# Output of a DFT surrogate (not first-principles results)

Sr2Pd3Ge (space group R-3m); ML-DFT-r2SCAN; interband ε2 (5 eV) 5.45
wurtz-stannite Ag₂CdGeS₄, F at the S position; ML-DD-RSH-CAM (remark: further charges may be stable); transition level below conduction band (+1/0) 0.31 eV
CaMg₄Rb₂SnTe₈ (space group P1̄, #2); ML-r2SCAN+rVV10 shifted to the HSE06 gap; efficiency of an ideal solar cell 0.5 μm thick by direct absorption 23.4 %
Ba₂CuO₈P₂ (space group C2/m, #12); ML-r2SCAN+U; magnon bandwidth 20.2 meV
Pt3Cu5Ta6 (space group Cmme); ML-DFT-r2SCAN; spin polarisation of current 4 %
Ir (001)–LiCl (110) interface; ML-r2SCAN+rVV10; spacing 2.38 Å
GeH₂InSr (space group Imm2, #44); ML-DFT-r2SCAN; elastic constant (C33) 68 GPa
MgO₄Zn₂ (space group I4₁/a, #88), 300 K; ML-DFT-r2SCAN; frequency below which heat is carried (90%) 167 cm-1